Surrogate-model predictions

When SrZn2As2(10-11) with a CoGe2(110) overlayer is calculated with estimated r2SCAN+rVV10 (remark: this method failed a lab check: work of separation), the work of separation is 1.19 J/m².

We ran estimated r2SCAN+rVV10 on CaAgAs(10-10) with a TiSe2(0001) overlayer (remark: this method failed a lab check: work of separation) and found that its work of separation is 0.86 J/m².

We ran estimated r2SCAN+rVV10 on CaPtO3(110) with a CdZnTe2(100) [zincblende (110)] overlayer and found that its work of separation is 1.2 J/m².

We ran estimated r2SCAN+rVV10 on the Ce(111)/TaN-terminated Ta2N(10−11) (ε-Fe2N type) interface (remark: this method has passed no lab check, and failed one on pairs that react) and found that its work of separation is 3.08 J/m².